Surrogate-model predictions for materials that may not exist (not simulated directly).

Ba2AlOsO6 (space group P21/c)
functional: ML-r2SCAN
C44: 95 GPa

Mg2Ni3Sn3C8 (space group #1)
functional: ML-r2SCAN
magnetic energy difference ΔE = E_other − E_FM (lowest-energy other order): -3 meV per magnetic atom

HfTiH2Ir6 (space group P42/mcm)
functional: ML-r2SCAN
R at λ = 450 nm: 57 %

Ga4Nb3V (space group #123)
functional: ML-r2SCAN
largest site-resolved magnetic moment: 1.6 μ_B

C12H10Cl3N2Sb (space group #2)
functional: ML-r2SCAN+rVV10
hole eff. mass (c direction): 1.9 mₑ

CaMgAuGa (space group Cmc21)
functional: ML-r2SCAN
C11: 98 GPa

MgZn2(AsO4)2 (space group P21/c)
functional: ML-r2SCAN
first-order pressure coefficient of the electronic gap: 28 meV/GPa

MgNi5Al4 (space group P4/mmm)
functional: ML-r2SCAN
localized surface plasmon resonance quality factor −ε_1/ε_2 at 633 nm: 0.2

La3Cu3Sb4 (space group #220)
functional: ML-r2SCAN
average speed of sound: 2.8 km s⁻¹

ZnBeSe2 (space group Pmc21)
functional: ML-r2SCAN+rVV10 and r2SCAN
(e_31,f²/ε)_max: 0.1 GPa

BaY2Sn5 (space group Cmcm)
functional: ML-r2SCAN
ρλ: 33 ×10⁻¹⁶ Ω m²

Pd6BiAs (space group R-3m)
functional: ML-r2SCAN
R at λ = 650 nm: 57 %